# Values estimated by a neural network for known or invented materials

When hexagonal Al₂GaH₃F₁₂ [P6₃/mmc, No. 194] is calculated with ML-hybrid DFT (HSE06), the predicted E_gap is 9.16 eV.
We ran ML-hybrid DFT (HSE06) on orthorhombic magnesium iron oxide (MgFe₃O₇) [Pnma, No. 62] and found that its predicted E_gap is 1.28 eV.
We ran ML-hybrid DFT (HSE06) on tetragonal potassium zinc oxide (K₆ZnO₄) [P4₂/nmc, No. 137] and found that its predicted E_gap is 2.97 eV.
When tetragonal calcium magnesium ruthenium oxide (Ca₃Mg₂Ru₂O₆) [P4/nmm, No. 129] is calculated with ML-hybrid DFT (HSE06), the predicted E_gap is 0.00 eV.